Approximate values from a learned model for known or invented materials (not first-principles results):

ML-r²SCAN gives InPd6Al6 [Immm] a Debye temp. (from avg. phonon frequency) of 363 K.